Estimates for ideal, clean interfaces

Task: estimate the estimated r²SCAN+rVV10 result for Zr(10-10) covered by NiSi<sub>2</sub>(111).
Answer: work of separation 3.65 J/m²